Predictions of a model fitted to DFT for known or invented materials (not first-principles results).

## Sc4CoCu2In in R-3m
ML-r²SCAN results
interband ε<sub>2</sub> at 1 eV: 24

## orthorhombic La-Ni-Al compound La<sub>3</sub>Ni<sub>2</sub>Al<sub>3</sub> in Cmcm, No. 63
ML-r²SCAN results
interband ε<sub>2</sub> at 1 eV: 37

## tetragonal La-Ag-Sc-Al compound La<sub>2</sub>Ag<sub>3</sub>ScAl<sub>4</sub> in P-4m2, No. 115
ML-r²SCAN results
interband ε<sub>2</sub> at 1 eV: 30

## tetragonal strontium platinum boride SrPt<sub>4</sub>B<sub>4</sub> in P4<sub>2</sub>/nmc, No. 137
ML-r²SCAN results
interband ε<sub>2</sub> at 1 eV: 27